{"compound": "NaCs2AlH6", "space_group": "R3", "method": "ML-r²SCAN", "effective hole mass [m_e]": 2.09}
{"compound": "cubic PdTeCl2", "space_group": "P-43m", "method": "ML-r2SCAN+rVV10", "effective hole mass [m_e]": 1.82}
{"compound": "monoclinic Tl2InSiSe4Br6", "space_group": "C2", "method": "ML-r2SCAN+rVV10", "effective hole mass [m_e]": 4.0}
{"compound": "orthorhombic YLuO3", "space_group": "Pnma", "method": "ML-r²SCAN", "effective hole mass [m_e]": 1.58}
{"compound": "tetragonal double perovskite Sr2GaSbO6", "method": "ML-r²SCAN", "effective hole mass [m_e]": 1.79}
{"compound": "triclinic Ag6SeOF2", "space_group": "P1", "method": "ML-r²SCAN", "effective hole mass [m_e]": 1.21}
{"compound": "hilgardite-type Eu2B5O9Br", "method": "ML-r²SCAN", "effective hole mass [m_e]": 48}
{"compound": "rhombohedral Ge3As2Se6", "space_group": "R-3m", "method": "ML-r2SCAN+rVV10", "effective hole mass [m_e]": 0.212}
{"compound": "ZrNiPb", "space_group": "F-43m", "method": "ML-r2SCAN+rVV10", "effective hole mass [m_e]": 0.78}
{"compound": "monoclinic C16H12MgN6S4", "space_group": "P2_1/c", "method": "ML-r2SCAN+rVV10", "effective hole mass [m_e]": 6.5}
{"compound": "BaMg2Sb2", "space_group": "P-3m1", "method": "ML-r2SCAN+rVV10", "effective hole mass [m_e]": 0.47}
{"compound": "rhombohedral ZnGa4As4S", "space_group": "R3m", "method": "ML-r2SCAN+rVV10, without spin-orbit coupling, averaged at 300 K, over all directions", "mean hole effective mass m_h* [m_e]": 0.41}
{"compound": "SrMg2MoN4", "space_group": "Pmn21", "method": "ML-r²SCAN", "effective hole mass [m_e]": 2.42}
{"compound": "monoclinic Na4Sr2SiP4", "space_group": "Cc", "method": "ML-HSE06 with spin-orbit coupling where it matters, averaged at 300 K, over all directions", "average hole effective mass (HSE06) [m_e]": 1.30}
{"compound": "monoclinic FrHS2O6F2", "space_group": "C2/c", "method": "ML-r²SCAN", "effective hole mass [m_e]": 15.9}
{"compound": "monoclinic Ti2TaO5(OH)", "space_group": "P2_1/c", "method": "ML-r2SCAN+U", "effective hole mass [m_e]": 5.3}
{"compound": "NaMgAs", "space_group": "F-43m", "method": "ML-r2SCAN+rVV10", "effective hole mass [m_e]": 0.91}
{"compound": "Ba5TeS4", "space_group": "R-3m", "method": "ML-r2SCAN+rVV10", "effective hole mass [m_e]": 0.86}
{"compound": "K3MgGaF8", "space_group": "Pbam", "method": "ML-r²SCAN", "effective hole mass [m_e]": 14.9}
{"compound": "monoclinic C8HKN4O2", "space_group": "P2_1/c", "method": "ML-r2SCAN+rVV10", "effective hole mass [m_e]": 5.2}
{"compound": "orthorhombic Rb4Br2PbNi", "space_group": "Amm2", "method": "ML-r²SCAN", "effective hole mass [m_e]": 2.39}
{"compound": "HgCdPCl", "space_group": "Iba2", "method": "ML-r2SCAN+rVV10", "effective hole mass [m_e]": 0.74}
{"compound": "triclinic Rb11Cu4Nb5Te20", "space_group": "P1", "method": "ML-r2SCAN+rVV10", "effective hole mass [m_e]": 4.3}
{"compound": "monoclinic K2AuAsSe4", "space_group": "P2_1/m", "method": "ML-r2SCAN+rVV10", "effective hole mass [m_e]": 0.86}